Approximate values: calculated results with some random noise added.

Within approximate r2SCAN (VASP, relaxed), the shift in the Schottky barrier for electrons for the Se impurity on the Si site surrounded by 6 Ti and 1 Si (site 37) in the amorphous layer of an a-Ti₀.₅₀(Si,Ge)0.50/Si₀.₅Ge₀.₅ contact (wide sample 9) comes to about 0.0 eV.
Evaluating the energy on the Ge site in the third Si₀.₇₅Ge₀.₂₅ atomic layer relative to the main interface site for Sb in place of Ge or Si at the interface of Si on Si0.75Ge0.25(001) (1.66×10¹⁴ per cm²) (remark: the alloy is an ordered stand-in) with approximate hybrid DFT (HSE06) gives about 0.0 eV.
System: the N-on-As substitutional defect at the interface of In₀.₅Al₀.₅As on (001)-oriented In₀.₅Ga₀.₅As (0.72×10¹⁴ per cm²); functional: approximate DFT (r2SCAN); change in band lineup (In₀.₅Al₀.₅As minus In₀.₅Ga₀.₅As): about 0.00 eV.
For the In₀.₆₈₇₅Al₀.₃₁₂₅P/GaAs₀.₄₃₇₅P₀.₅₆₂₅ heterojunction, pseudomorphic on GaAs(001), the valence band offset (In₀.₆₈₇₅Al₀.₃₁₂₅P relative to GaAs₀.₄₃₇₅P₀.₅₆₂₅) at the approximate HSE06 with spin–orbit coupling level of theory is -0.4 eV.
Within the approximate r2SCAN+rVV10 approximation, the work of separation W_sep for a film of monoclinic arsenic triselenide (010) on orthorhombic ScAlN₂(110) [wurtzite (10-10)] takes the value 1.27 J/m2.
We report the approximate hybrid DFT (HSE06) E_bind (neutral pair from neutral constituents, > 0 is attractive) for a vacancy–niobium defect pair (V_O–Nb_Ti) in rutile titanium dioxide (#136) (remark: sensitive to the host's soft mode) as about -0.55 eV.
In the case of diffusion of the Cl_Se-V_Se complex in bulk 2H-tungsten diselenide (singly positive), the peak energy of the highest guest-atom jump from approximate DFT (r2SCAN) is 3.08 eV.
With the approximate DFT (r2SCAN) functional, the segregation energy from bulk GaSb for the Ge-on-Ga substitutional defect at the interface of InAs on (001)-oriented GaSb (1.33×10¹⁴ per cm²) works out to about -0.07 eV.
The migration barrier within the (0 0 1) plane that approximate DFT (r2SCAN) assigns to Pd migration by the interstitial mechanism in InGaAs2 (P-4m2, ordered zinc-blende, charge 0) is about 0.22 eV.
In approximate r2SCAN+rVV10, the work of separation W_sep associated with a film of hexagonal praseodymium bromide (10-10) on tetragonal InGaAs₂(100) [zincblende (110)] is 0.86 J/m2.
Checked the approximate DFT (r2SCAN) (8+/6+) transition level above the valence band for C on O's site next to a vacancy of O in bixbyite In2O3 (Ia-3) (remark: C_O–v_O(+8) may not be converged; C_O–v_O(+6) may not be converged; the host may rearrange around C_O–v_O(+8)) and got about -0.07 eV.
Evaluating the (+/0) donor level below the conduction band for a vacancy–fluorine defect pair (V_O–F_O) in tetragonal germanium dioxide with approximate hybrid DFT (HSE06) gives 0.1 eV.
With the approximate r2SCAN+rVV10 with HSE06 band edges functional, the valence band offset (GaSe relative to In₂Se₃-oct) for In2Se3-oct/gallium selenide bilayer (remark: this method failed a lab check: barrier for holes) works out to 0.72 eV.
In approximate DFT (r2SCAN), the formation energy ΔE_f per vacancy associated with diffusion of the Ni_Ag-V_Ag complex in silver is 0.7 eV.
Entry for the B impurity in Rh at T = 700 K: approximate DFT (r2SCAN) grain boundary segregation free energy = about -1.00 eV.
Entry for Ir Σ9(221) GB + V_Ir (loose site): approximate r2SCAN (Ansatz, on a learned potential's structure, mesh ang: 24) energy of segregation per defect = -1.2 eV.
With exchange and correlation described by approximate hybrid DFT (HSE06), the (4+/3+) transition level above the valence band for a nitrogen–beryllium defect pair (N_O–Be_Ga) in beta-gallium oxide (remark: Be_Ga–N_O(+4) has rearranged away from the named sites; Be_Ga–N_O(+4) may not be converged; the host may rearrange around Be_Ga–N_O(+3); the host may rearrange around Be_Ga–N_O(+4)) is about 1.15 eV.
Next is carbon substituted for germanium or silicon at the interface of Si₀.₅Ge₀.₅ grown on Si(110) (1.19×10¹⁴ per cm²) (remark: the alloy is an ordered stand-in), where approximate hybrid DFT (HSE06) puts the energy difference ΔE for Si-site substitution in bulk-like Si, measured from the main interface site at about 0.04 eV.
